{"compound": "trigonal Ge2 Sc12 Sn1 Ta6 Ti3", "space_group": "P3", "method": "ML-r2SCAN", "imaginary part of the dielectric constant due to interband transitions at 0.75 eV": 50.3}
{"compound": "Zr7Ti2Zn7Pd6", "space_group": "C2/m", "method": "ML-r2SCAN", "imaginary part of the dielectric constant due to interband transitions at 0.75 eV": 53}
{"compound": "tetragonal Cu1 Ru4 Sc5", "space_group": "P4/mmm", "method": "ML-r2SCAN", "imaginary part of the dielectric constant due to interband transitions at 0.75 eV": 28.4}
{"compound": "trigonal Rh3 Se7 Sm1 Ta1", "space_group": "P3m1", "method": "ML-r2SCAN", "imaginary part of the dielectric constant due to interband transitions at 0.75 eV": 11.5}
{"compound": "monoclinic La2 Ni13 Zn5 Zr1", "space_group": "C2/c", "method": "ML-r2SCAN", "imaginary part of the dielectric constant due to interband transitions at 0.75 eV": 64}
{"compound": "Hf2Ti5Al13", "space_group": "P4/mmm", "method": "ML-r2SCAN", "imaginary part of the dielectric constant due to interband transitions at 0.75 eV": 43.2}
{"compound": "cubic Au1 Ba1 Sr3", "space_group": "Pm-3m", "method": "ML-r2SCAN", "imaginary part of the dielectric constant due to interband transitions at 0.75 eV": 31.3}
{"compound": "hexagonal Al3 La2 Mg1 Y1", "space_group": "P-6m2", "method": "ML-r2SCAN", "imaginary part of the dielectric constant due to interband transitions at 0.75 eV": 42.0}